A machine-learned model estimated all of the following values to approximate the stated functional; they are not calculations or measurements. Some random noise has been added.

The short answer is that the ML-estimated r²SCAN interface segregation energy (lowest-energy interface site minus semiconductor bulk site) for an interstitial Na atom at the interface of Si3Ge(001) with an overlayer of a-HfO2 (remark: an idealized interface; a learned potential made the glass) is about -3.48 eV.
The short answer is that the ML-estimated r²SCAN interfacial work of separation (both surfaces relaxed, impurity retained by the one that binds it more strongly) for the interface between In(101) and V-terminated aluminium diboride-type VB2(0001) containing a sheet density of 5.8e14 C atoms per cm² (remark: not checked against measurements) is 1.76 J/m².
The ML-estimated HSE06 data give the pairing energy for neutral defects (isolated defects minus complex) for the Cr_i–Sb_Si pair in diamond cubic elemental silicon as 0.0 eV.
Density functional theory with ML-estimated r²SCAN+rVV10 puts the relaxed adhesion energy (work per area to split the interface, minimized over which surface keeps the impurity) for Cd(0001) deposited over B at a coverage of 1 ML on ZrO2(111) (baddeleyite type) (remark: this method failed a lab check: a work of adhesion's change between two substrates) at about 0.8 J/m².
The interface segregation energy (referenced to the dopant inside the semiconductor, negative if the best interface site attracts it) that ML-estimated r²SCAN assigns to the Hf3Rh5 (relaxed from COD 1523697)/Ge(001) interface with an extra Ru atom between lattice sites (remark: an idealized interface) is -2.73 eV.
Using ML-estimated r²SCAN, we find that the best-site segregation energy for an extra Ti atom between lattice sites at the interface of Ge(001) with an overlayer of PdIn (CsCl type) (remark: an idealized interface) is -1.90 eV.
The ML-estimated HSE06 E<sub>bind</sub> (energy cost of separating the pair) for neutral pair from neutral constituents for a pair made of Sc at the Si position and Br at the Si position in zinc-blende SiGe (alloy in an ordered configuration) is 1.4 eV.
In the ML-estimated r²SCAN description of a substitutional N atom at the buried interface of a-Dy0.6Hf0.4O1.7-covered SiGe3(001) (remark: an idealized interface; a learned potential made the glass), the solute segregation energy (energy with the dopant at its preferred interface site less that with it in the semiconductor) is -3.3 eV.
For a C-site vacancy next to a Se atom occupying a C lattice site (VC–SeC) in 3C-SiC, the binding energy (neutral defects, positive = bound) at the ML-estimated HSE06 level of theory is 2.5 eV.
At the ML-estimated HSE06 level, the neutral-interstitial binding energy for the C interstitial trapped by a cluster of three Al substituted next to a vacancy in diamond cubic Si (Fd-3m, #227) is about 5.6 eV.
[ML-estimated HSE06] The pair binding energy for neutral pair from neutral constituents (isolated defects minus complex) for a pair made of Mg at a substitutional site and interstitial Cu in cubic diamond (carbon) is 7.9 eV.
Our ML-estimated HSE06 estimate of the binding energy E<sub>b</sub> (energy cost of separating the pair) for neutral pair from neutral constituents for Ti replacing Ga adjacent to Al in an interstitial position in beta-Ga<sub>2</sub>O<sub>3</sub> is 0.0 eV.
For the complex formed when the Ni_i defect joins a monovacancy with three Ga substituted in its first shell in germanium (Ge), the interstitial binding energy (relative to the existing neutral cluster and a distant neutral interstitial, positive if bound) at the ML-estimated HSE06 level of theory is 2.43 eV.
If ML-estimated HSE06 is used for Sb at the Si position paired with Re at the Ge position (Sb_Si–Re_Ge) in zinc-blende SiGe (modeled as an ordered alloy), the resulting association energy (isolated defects minus complex) for neutral pair from neutral constituents is 1.2 eV.
